rhombohedral GdBSe3 (R3m, No. 160), Se-on-B antisite, in the growth limit that most favours this defect by ML-r²SCAN+rVV10 with HSE06 band edges (remark: further charges may be stable) => formation energy (E_F = E_g/2) 1.19 eV
orthorhombic HfO2 (Pnma, No. 62), La interstitial defect, in the growth limit that most favours this defect by ML-r²SCAN with HSE06 band edges (remark: further charges may be stable) => formation energy (E_F = E_g/2) 6.48 eV
tetragonal Mg2TlBr5 (I4/mcm, No. 140), vacant Mg site, in the growth limit that most favours this defect by ML-r²SCAN+rVV10 with HSE06 band edges (remark: further charges may be stable) => formation energy (E_F = E_g/2) 0.38 eV
monoclinic Zn2Sr2As3 (C2/m, No. 12), vanadium at the As position, in the growth limit that most favours this defect by ML-r²SCAN with HSE06 band edges (remark: further charges may be stable) => formation energy (E_F = E_g/2) 2.70 eV
trigonal Ta2MgBa3O9 (P-3m1, No. 164), Mg-on-Ba antisite, in the growth limit that most favours this defect by ML-r²SCAN with HSE06 band edges (remark: further charges may be stable) => formation energy (E_F = E_g/2) 1.79 eV
Ga6SeO12 (R-3), Sn on Ga's site, in the growth that favours it most by ML-r²SCAN+rVV10 with HSE06 band edges (remark: further charges may be stable) => formation energy (E_F = E_g/2) -0.10 eV
orthorhombic Ca2BiO6P (Cmc2_1, No. 36), O self-interstitial, in the growth limit that most favours this defect by ML-r²SCAN with HSE06 band edges (remark: further charges may be stable) => formation energy (E_F = E_g/2) 1.18 eV
BaYAgTe3 (Cmcm), C on Te's site, in the growth that favours it most by ML-r²SCAN+rVV10 with HSE06 band edges (remark: further charges may be stable) => formation energy (E_F = E_g/2) 4.34 eV